Estimates for ideal, clean interfaces

Compound; Method; Remark; Interfacial work of separation [J m⁻²]
bcc Na(110)/orthorhombic YCuS2(100); ML-estimated r2SCAN+rVV10; this method failed a lab check: work of separation; 0.74
Fdd2 PdF4(110) on P42/m La2Pd2O5(100); ML-estimated r2SCAN+rVV10; -; 2.88
orthorhombic Pd3Te2(110)/rhombohedral NaErS2(0001); ML-estimated r2SCAN+rVV10; this method failed a lab check: work of separation; 0.69
Ca(001) bonded to rhenium trioxide-type ReO3(110); ML-estimated r2SCAN+rVV10; this method has passed no lab check, and failed one on pairs that react; 2.75
cubic ScPd3(100)/hexagonal Hf(0001); ML-estimated r2SCAN+rVV10; -; 4.89
R-3m B(10-11) on Fm-3m Na2Te(111); ML-estimated r2SCAN+rVV10; -; 1.09
Pmmn RuB2(110) on P-4m2 Si3Ge(110) [diamond structure (100)]; ML-estimated r2SCAN+rVV10; this method failed a lab check: work of separation; 2.57
Ce(111) bonded to TiO2(101) (anatase type); ML-estimated r2SCAN+rVV10; this method failed a lab check: a work of adhesion's change between two substrates; 2.23
fcc Ag(110)/hexagonal C(0001); ML-estimated r2SCAN+rVV10; -; 0.47
Mg(0001) on Mo2N(100) (anti-anatase structure); ML-estimated r2SCAN+rVV10; this method has passed no lab check, and failed one on pairs that react; 2.33
P4/mmm FePt(001) on Pm-3m Ti3InN(100); ML-estimated r2SCAN+rVV10; -; 4.73
P42/mnm TiO2(101) on Fm-3m K2Pt(111); ML-estimated r2SCAN+rVV10; -; 0.62